formula & symmetry & theory & result \\
\hline
LiPt2Rh2 & Amm2 & ML-DFT (r2SCAN) & electrical resistivity at 300 K 15.3 μΩ cm \\
Sn(100) on CaTiO3(001) (orthorhombic perovskite structure) & - & ML-r2SCAN+rVV10 with HSE06 band edges & n-type Schottky barrier 0.19 eV \\